Estimates for ideal, clean interfaces

At the ML-estimated r²SCAN+rVV10 level, Pm-3m NbO(110) on P4/nmm AgLaOS(001) (remark: this method failed a lab check: work of separation) shows a W_sep of 2.01 J m⁻².
According to ML-estimated r²SCAN+rVV10, R-3m B13C2(01-12) on P63mc InN(10-10) (remark: this method failed a lab check: work of separation) has a W_sep of 3.14 J m⁻².